Estimates for ideal, clean interfaces

| compound | theory | remark | work of separation [J/m²] |
|---|---|---|---|
| PaN(100) [Fm-3m] deposited on Co2MnGe(111) [Fm-3m] | ML-r2SCAN+rVV10 | - | 3.5 |
| P6222 NbGe2(10-11) on P6/mmm LaCu2(0001) | ML-r2SCAN+rVV10 | - | 2.8 |
| ThRh3(100) [Pm-3m] deposited on Au(111) [Fm-3m] | ML-r2SCAN+rVV10 | - | 3.2 |
| LaTaO4(001) [P21/c] deposited on Na2Se(110) [Fm-3m] | ML-r2SCAN+rVV10 | - | 0.6 |
| Y3Ge5(001) [Fdd2] deposited on Co2FeAl(100) [Fm-3m] | ML-r2SCAN+rVV10 | - | 4.6 |
| orthorhombic perovskite-structured LaGaO3(010) covered by Na(110) | ML-r2SCAN+rVV10 | this method failed a lab check: a work of adhesion's change between two substrates | 2.3 |
| Ru7B3(10-10) [P63mc] deposited on CdAs2(110) [I4122] | ML-r2SCAN+rVV10 | this method failed a lab check: work of separation | 2.2 |
| TbHg(100) [Pm-3m] deposited on Pt3Ge2(101) [Pnma] | ML-r2SCAN+rVV10 | - | 3.5 |